Surrogate-model predictions

compound; space group; system; theory; remark; result
α-quartz SiO2; -; Zr on Si's site next to interstitial Fe; ML-HSE06; -; fixed-charge binding energy for Zr_Si(-1) + Fe_i(-1) → Zr_Si–Fe_i(-2) 0.61 eV
wurtzite GaN; -; F_i-Li_i complex; ML-predicted HSE06; shallow levels aren't counted; thermodynamic charge transition level (+2/0) from the valence band 0.28 eV
ZrO2; -; Ca on interstitial sites carrying total charge +2, tetragonal; ML-estimated r2SCAN; -; energy barrier for diffusion (excluding formation) 2.05 eV
Al2O3; R-3c; migration of interstitial Mg, corundum, charge 0; ML-HSE06; -; kinetic barrier to long-range diffusion 1.87 eV
silicon; -; mobile interstitial Ta carrying total charge -1; estimated r2SCAN; -; rate-limiting migration barrier 2.27 eV
rock-salt MgO; -; Hf on Mg's site next to Nb on Mg's site; ML-estimated HSE06; -; stabilization energy of the pair in Hf_Mg(0) + Nb_Mg(0) → Hf_Mg–Nb_Mg(0) 0.83 eV
4H-SiC; -; nearest-neighbor pair of a scandium atom occupying a carbon site and a beryllium atom occupying a carbon site; estimated HSE06; shallow levels aren't counted; thermodynamic -1/-2 level above the valence band 2.24 eV
rutile SnO2; P42/mnm; C in place of one O atom paired with a Ca_Sn substitution; ML-estimated HSE06; -; equilibrium binding energy at the conduction band's bottom 1.38 eV
wurtzite ZnO; -; Sr at a site normally held by Zn immediately neighbouring substitutional Na on the Zn site; ML-predicted HSE06; shallow levels aren't counted; 0/-1 thermodynamic level (from VBM) 0.2 eV
monoclinic HfO2; P21/c; extra, interstitial K atom beside substitutional Mg on the Hf sublattice; ML-HSE06; -; binding energy (positive if they attract) (Mg_Hf(0) + K_i(+1) → Mg_Hf–K_i(+1)) 0.74 eV
zinc-blende InP; -; complex of a Cl atom occupying a P site and substitutional Sr on the In sublattice; surrogate HSE06; -; charge-neutral pair binding energy 2.12 eV
bixbyite In2O3; Ia-3; S atom occupying an O site next to a Cu interstitial; ML-HSE06; shallow levels aren't counted; +3/+2 level, VBM-referenced 0.96 eV